Throughout this document, values are a machine-learned model's estimates of what the named functional would produce, not calculations or measurements. Some random noise has been added.

For reference, the ML-estimated r2SCAN impurity-modified work of separation for the Sn(100)/B-ended ScB2(0001) (aluminium diboride structure) boundary decorated with F impurities at 1.4e15 cm⁻² (remark: not checked against measurements) is 0.4 J/m².
The defect-defect binding energy that ML-estimated HSE06 assigns to a defect pair in crystalline InGaZnO4, with Ga and Zn ordered in rows with P at a site normally held by O next to Ti at an interstitial site (remark: all defects neutral) is about 3.1 eV.
Here the pair binding energy (neutral charge states, negative if unbound) for the N-on-O substitution immediately neighbouring the Se_O substitutional defect in Y2O3 (Ia-3) is given by ML-estimated HSE06 as 0.4 eV.
With the ML-estimated HSE06 functional, the pair binding strength (energy by which the neutral pair lies below its separate neutral constituents) for an interstitial B atom directly beside the N-on-O substitution in rutile TiO2 works out to 3.1 eV.
The association energy (energy released on pairing, with all species neutral) for hexagonal La2O3 containing the Cu-on-La substitution and Cd substituting for La as nearest neighbours, according to ML-estimated HSE06, is about 0.15 eV.
Density functional theory with ML-estimated r2SCAN puts the interfacial segregation energy (energy at the preferred interface site, taking the semiconductor interior as zero) for a single Hf interstitial at the interface of Ge(110) with an overlayer of NbSi2 (CrSi2 type) (remark: an idealized interface) at about -3.3 eV.
For an interface between HfH2 and Si(111) containing the H interstitial (remark: an idealized interface), we find the ML-estimated r2SCAN segregation energy (minimum dopant energy over interface sites minus its energy within the semiconductor) to be about -1.7 eV.
According to ML-estimated HSE06, the capture energy (drop in energy on adding one neutral interstitial to the neutral cluster) for an interstitial N atom added to the vacancy-dopant cluster Bi4V in Si (Fd-3m) equals 0.3 eV.
In the ML-estimated r2SCAN description of an interface holding B at a dose of 6.3e14 cm^-2 between Ag(111) and HfO2(001) (baddeleyite structure) (remark: not checked against measurements), the work of separation is about 0.47 J/m².
Note that the ML-estimated r2SCAN separation energy per unit area (after relaxation, impurity kept on the side that minimizes the energy) for V(110) on Zr-ended 211 MAX-type Zr2SnC(0001) with Mg impurities at 9.2e14 cm⁻² between them (remark: not checked against measurements) is 2.3 J/m2.
Entry for the Al3SeV complex in silicon: ML-estimated HSE06 cluster binding energy (isolated neutral vacancy and dopants minus the neutral cluster) = 6.0 eV.
ML-estimated HSE06 puts the pair binding energy for Cr occupying one Ga site and the Si_N substitutional defect on neighbouring sites in GaN (P63mc) (remark: all defects neutral) at 1.3 eV.
The short answer is that the ML-estimated HSE06 interstitial-to-cluster binding energy for interstitial S trapped by a dopant-vacancy complex of composition Sb2V in germanium (remark: all defects neutral) is 2.18 eV.
The short answer is that the ML-estimated r2SCAN impurity-modified work of separation for the Nb(110)/TiO2-ended cubic perovskite-type BaTiO3(001) junction incorporating 1 ML of Cr (remark: not checked against measurements) is 2.62 J/m2.
